| crystal | space group | theory | remark | result |
|---|---|---|---|---|
| CaSrO (Ca fraction 0.6)/4H-SiC heterojunction | - | ML-r2SCAN with hybrid band edges | a learned potential made the glass; this method failed a lab check | electron barrier -0.67 eV |
| MnZnGe | I4/mmm | ML-r²SCAN | - | plasma frequency 4.19 eV |